ML-r²SCAN and r²SCAN+rVV10 predicts that WTh2Se2S4 (space group P3m1) has an ionic part of the relative permittivity of 2.71.
ML-r²SCAN gives Ag2ZnGeTe4 (space group No. 82) an ionic part of the relative permittivity of 2.07.
ML-r²SCAN+U and HSE06 predicts that ZnFeBr4 (space group No. 162) has an ionic part of the relative permittivity of 3.97.
ML-r²SCAN and r²SCAN+rVV10 predicts that SBr2O6 (space group No. 15) has an ionic part of the relative permittivity of 8.9.
ML-r²SCAN predicts that Na2ZrGe2O7 (space group No. 167) has an ionic part of the relative permittivity of 9.8.
ML-r²SCAN gives Ag4TlF7 (space group P-1) an ionic part of the relative permittivity of 9.9.
ML-r²SCAN+U and HSE06 predicts that Sr2FeTeO6 (space group P-1) has an ionic part of the relative permittivity of 12.3.
ML-r²SCAN and HSE06 gives LiIn2ZnH8 (space group P21) an ionic part of the relative permittivity of 7.9.